Estimates, from a fitted model

The standard ML-estimated polycrystalline bulk modulus of O1 Re2 is 320 gigapascals.